Values estimated by a neural network for real and hypothetical materials:

Ni–W–B–P glass (35 at.% Ni, 30 at.% W, 27 at.% B and 8 at.% P) by ML-r²SCAN (remark: a learned potential made the glass; the modulus is about 15% above a fully relaxed glass's) → Young's modulus 209 GPa
orthorhombic Zn₃AlSb₂ (space group Cmcm, orthorhombic) by ML-r2SCAN+rVV10 → energy of formation 0.0 eV/atom